{"compound": "1L Sb₂Te₃ in contact with Mo (111)", "method": "ML-r²SCAN+rVV10 with HSE06 band edges", "remark": "this method failed a lab check", "electron barrier height [eV]": -0.26}
{"compound": "1L PtS₂ in contact with NiTe₂", "method": "ML-r²SCAN+rVV10 with HSE06 band edges", "remark": "this method failed a lab check", "electron barrier height [eV]": 0.68}
{"compound": "1L phosphorene in contact with 1T-TaS₂", "method": "ML-r²SCAN+rVV10 with HSE06 band edges", "remark": "this method failed a lab check", "electron barrier height [eV]": 1.18}
{"compound": "1L α-In₂Se₃ (octahedral In down) in contact with TaSe₂", "method": "ML-r²SCAN+rVV10 with HSE06 band edges", "remark": "this method failed a lab check", "electron barrier height [eV]": 0.25}
{"compound": "1L HfS₂ in contact with ZrSiSe", "method": "ML-r²SCAN+rVV10 with HSE06 band edges", "remark": "this method failed a lab check", "electron barrier height [eV]": 0.29}
{"compound": "1L ZrSe₃ in contact with Pd (111)", "method": "ML-r²SCAN+rVV10 with HSE06 band edges", "remark": "this method failed a lab check", "electron barrier height [eV]": 0.36}
{"compound": "1L MoSi₂N₄ in contact with Ca₂N", "method": "ML-r²SCAN+rVV10 with HSE06 band edges", "remark": "this method failed a lab check", "electron barrier height [eV]": -0.19}
{"compound": "1L GaS in contact with Al (110)", "method": "ML-r²SCAN+rVV10 with HSE06 band edges", "remark": "this method failed a lab check", "electron barrier height [eV]": 0.48}
{"compound": "1L ZrS₃ in contact with NbN (100)", "method": "ML-r²SCAN+rVV10 with HSE06 band edges", "remark": "this method failed a lab check", "electron barrier height [eV]": 0.16}
{"compound": "1L GaTe in contact with Cu₃Au (111)", "method": "ML-r²SCAN+rVV10 with HSE06 band edges", "remark": "this method failed a lab check", "electron barrier height [eV]": 0.55}
{"compound": "monolayer arsenene on Pb(111)", "method": "ML-r²SCAN+rVV10 with HSE06 band edges", "remark": "this method failed a lab check", "electron barrier height [eV]": 0.59}
{"compound": "1L ZrNCl in contact with IrTe₂", "method": "ML-r²SCAN+rVV10 with HSE06 band edges", "remark": "this method failed a lab check", "electron barrier height [eV]": 0.45}
{"compound": "1L ZrS₂ in contact with Au (100)", "method": "ML-r²SCAN+rVV10 with HSE06 band edges", "remark": "this method failed a lab check", "electron barrier height [eV]": 0.36}
{"compound": "1L h-BN in contact with HfTe₂", "method": "ML-r²SCAN+rVV10 with HSE06 band edges", "remark": "this method failed a lab check", "electron barrier height [eV]": 3.75}
{"compound": "1L ZrS₃ in contact with Rh (100)", "method": "ML-r²SCAN+rVV10 with HSE06 band edges", "remark": "this method failed a lab check", "electron barrier height [eV]": 0.31}
{"compound": "monolayer InSe on Cu(110)", "method": "ML-r²SCAN+rVV10 with HSE06 band edges", "remark": "this method failed a lab check", "electron barrier height [eV]": 0.18}
{"compound": "1L SnSe in contact with Ni (111)", "method": "ML-r²SCAN+rVV10 with HSE06 band edges", "remark": "this method failed a lab check", "electron barrier height [eV]": 0.59}
{"compound": "1L Bi₂Te₃ in contact with W (110)", "method": "ML-r²SCAN+rVV10 with HSE06 band edges", "remark": "this method failed a lab check", "electron barrier height [eV]": -0.61}
{"compound": "monolayer GeS on 1T-TaS2", "method": "ML-r²SCAN+rVV10 with HSE06 band edges", "remark": "this method failed a lab check", "electron barrier height [eV]": 1.94}
{"compound": "1L PtTe₂ in contact with Rh (111)", "method": "ML-r²SCAN+rVV10 with HSE06 band edges", "remark": "this method failed a lab check", "electron barrier height [eV]": 1.06}
{"compound": "1L GaS in contact with Zn (101̄0)", "method": "ML-r²SCAN+rVV10 with HSE06 band edges", "remark": "this method failed a lab check", "electron barrier height [eV]": 0.74}
{"compound": "1L arsenene in contact with Zn (101̄0)", "method": "ML-r²SCAN+rVV10 with HSE06 band edges", "remark": "this method failed a lab check", "electron barrier height [eV]": 0.74}
{"compound": "1L h-BN in contact with NbS₂", "method": "ML-r²SCAN+rVV10 with HSE06 band edges", "remark": "this method failed a lab check", "electron barrier height [eV]": 3.93}
{"compound": "monolayer PtS2 on Al(100)", "method": "ML-r²SCAN+rVV10 with HSE06 band edges", "remark": "this method failed a lab check", "electron barrier height [eV]": 1.09}